These calculated values have been blurred a little, so none is exact

| Crystal | Symmetry | System | Theory | Remark | Result |
|---|---|---|---|---|---|
| GaP (gallium(III) phosphide) | F-43m | interstitial Hf diffusion, zinc-blende, q = +4 | approximate HSE | - | migration energy (Em) for three-dimensional transport 2.94 eV |
| α-aluminium oxide | R-3c | C at the O position next to La at the Al position | approximate HSE | C_O–La_Al(-2) has rearranged away from the named sites | pair binding energy (C_O[-2] + La_Al[0] → (C_O-La_Al)[-2], positive means attraction) 0.29 eV |
| α-gallium(III) nitride | - | Sc at the Ga position next to interstitial Be | approximate HSE | at or just beyond a band edge in HSE06 | ε(+1/+2) − Ev 2.63 eV |
| Si3N4 | P63/m | Pd migration by the interstitial mechanism, β-phase, charge 0 | approximate r²SCAN | - | migration barrier along [0 0 1] 0.15 eV |
| monoclinic hafnium dioxide | P21/c | La at the Hf position next to Nb at the Hf position | approximate HSE | - | pair binding energy (La_Hf[0] + Nb_Hf[+1] → (La_Hf-Nb_Hf)[+1], positive means attraction) 0.33 eV |
| SnO | P4/nmm | Br migration by the interstitial mechanism, tetragonal, charge +1 | approximate HSE | - | Em in the (0 0 1) plane 1.5 eV |
| C (carbon) | Fd-3m | Al–vacancy pair | approximate HSE | - | ε(-2/-1) − Ev 2.64 eV |
| HfZrO4 (HZO) | Pc | Ga at the Hf position next to La at the Hf position, alloy with ordered site occupancy | approximate HSE | - | pair binding energy (EF = Ev + Eg/2, positive means attraction) -0.23 eV |